Estimated by a model fitted to DFT

Calculations on Sc on La's site next to a vacancy of O in rhombohedral LaAlO3 in R-3c with ML-estimated HSE06 yield a binding energy for Sc_La^• + V_O^•• -> (Sc_La-V_O)^••• (energy cost of separating the pair) of 0.17 eV.

Calculations on interstitial palladium (Pd_i) diffusion in rutile germanium(IV) oxide in P42/mnm (net charge +4) with estimated r2SCAN yield a migration barrier of 1.95 eV.

With surrogate r2SCAN, we obtain for interstitial fluorine (F_i) diffusion in tetragonal strontium titanium trioxide in I4/mcm (singly positive) a migration barrier of 1.86 eV.

Calculations on a vacancy of Al next to interstitial Cu in α-Al2O3 in R-3c with ML-predicted HSE06 yield a binding energy for EF = Ev + Eg/2 (energy cost of separating the pair) of 2.83 eV.

With ML-HSE06, we obtain for the Ti_Si–Ti_Si center in beta-trisilicon tetranitride (remark: shallow levels aren't counted) a (-/0) charge transition level below the CBM of 2.44 eV.

Calculations on interstitial Cl next to interstitial Mn in 2H-MoS2 in P63/mmc with surrogate HSE06 yield a binding energy for Cl_i′ + Mn_i^• -> (Cl_i-Mn_i)^× (energy cost of separating the pair) of 1.04 eV.

Calculations on the Si_Y–Ni_Y center in cubic yttrium sesquioxide with ML-HSE06 yield a binding energy for neutral pair from neutral constituents (energy cost of separating the pair) of 4.2 eV.

Calculations on the V_O–Lu_Be center in wurtzite beryllium monoxide with estimated HSE06 yield a binding energy for Lu_Be′ + V_O′′ -> (Lu_Be-V_O)′′′ (energy cost of separating the pair) of 5.74 eV.

Calculations on interstitial molybdenum (Mo_i) diffusion in anatase titanium(IV) oxide in I41/amd (doubly positive) with ML-r2SCAN yield a migration barrier of 1.5 eV.

With estimated HSE06, we obtain for the W_Zr–Al_Zr center in ordered Hf0.5Zr0.5O2 in Pc (modeled as an ordered alloy) a binding energy for neutral pair from neutral constituents (energy cost of separating the pair) of 2.84 eV.

Calculations on diffusion of silicon-site fluorine via silicon vacancies in fluorite-type nickel disilicide in Fm-3m with estimated r2SCAN yield a migration barrier of 1.58 eV.

Calculations on the Ta_In–Sc_In center in bixbyite diindium trioxide in Ia-3 with ML-predicted HSE06 yield a binding energy for neutral pair from neutral constituents (energy cost of separating the pair) of 0.15 eV.

With ML-HSE06, we obtain for C migration by the vacancy mechanism in GaAs in F-43m (zinc-blende, on As's site, paired with a vacancy of As, charge -2) a migration barrier of 2.59 eV.

With surrogate HSE06, we obtain for the P_Zn–N_O center in indium gallium zinc oxide (InGaZnO4) in P2/m (modeled as an ordered alloy) (remark: shallow levels aren't counted) a (+/2+) charge transition level above the VBM of 2.88 eV.

Calculations on interstitial arsenic (As_i) diffusion in magnesium monoxide (MgO) (singly positive) with estimated HSE06 yield a migration barrier of 1.01 eV.

Calculations on the Sc_Hf–K_Hf center in monoclinic hafnium(IV) oxide with ML-predicted HSE06 (remark: shallow levels aren't counted) yield an acceptor ionization energy (-/0) of 1.17 eV.

With surrogate HSE06, we obtain for diffusion of silicon-site indium via silicon vacancies in 4H-carborundum in P63mc (singly negative) a migration barrier of 5.32 eV.

With ML-predicted HSE06, we obtain for the I_O–Ge_Si center in low quartz (silicon(IV) oxide) a binding energy for Ge_Si^× + I_O^•• -> (Ge_Si-I_O)^•• (energy cost of separating the pair) of 0.55 eV.

With ML-estimated HSE06, we obtain for Ga on Si's site next to Sr on Hf's site in HfSiO4 in I41/amd (remark: shallow levels aren't counted) a (2-/-) charge transition level above the VBM of 1.5 eV.

With surrogate HSE06, we obtain for the Mg_Cu–F_O center in cuprite (red copper oxide) a binding energy for p-type limit, EF = Ev (energy cost of separating the pair) of -0.78 eV.

Calculations on interstitial scandium (Sc_i) diffusion in elemental silicon (Si) (net charge 0) with ML-r2SCAN yield a migration barrier of 1.93 eV.

Calculations on the Fe_i–As_In center in indium monophosphide (InP) with ML-HSE06 yield a binding energy for p-type limit, EF = Ev (energy cost of separating the pair) of -0.56 eV.

Calculations on Fe on Zn's site next to La on Zn's site in wurtzite ZnO in P63mc with ML-predicted HSE06 (remark: shallow levels aren't counted) yield a (+/2+) charge transition level above the VBM of 1.3 eV.

Calculations on interstitial tantalum (Ta_i) diffusion in garnet Y3Al5O12 in Ia-3d (net charge +5) with surrogate r2SCAN yield a migration barrier of 1.86 eV.

Calculations on the Si_B–In_B center in h-boron nitride with estimated HSE06 yield a binding energy for neutral pair from neutral constituents (energy cost of separating the pair) of 0.49 eV.

With surrogate HSE06, we obtain for the P_Ga–Mn_Ga center in gallium mononitride (GaN) a binding energy for EF = Ev + Eg/2 (energy cost of separating the pair) of 1.15 eV.

With estimated HSE06, we obtain for the Ni_i–V_Sc center in bixbyite scandium sesquioxide (remark: shallow levels aren't counted) an acceptor ionization energy (-/0) of 1.87 eV.

Calculations on diffusion of phosphorus-site tellurium via phosphorus vacancies in gallium monophosphide (GaP) (doubly positive) with surrogate r2SCAN yield a migration barrier of 2.99 eV.

Calculations on the V_Al–Te_N center in aluminium nitride (AlN) with estimated HSE06 yield a binding energy for Te_N^• + V_Al′ -> (Te_N-V_Al)^× (energy cost of separating the pair) of 4.84 eV.

Calculations on diffusion of zinc-site yttrium via zinc vacancies in zinc telluride (ZnTe) (singly negative) with surrogate HSE06 yield a migration barrier of 1.54 eV.

Calculations on interstitial vanadium diffusion in zircon-type ZrSiO4 in I41/amd (net charge +5) with ML-predicted r2SCAN yield a migration barrier of 0.92 eV.

With ML-estimated r2SCAN, we obtain for interstitial gold (Au_i) diffusion in rhombohedral lithium metatantalate in R3c (doubly positive) a migration barrier of 1.61 eV.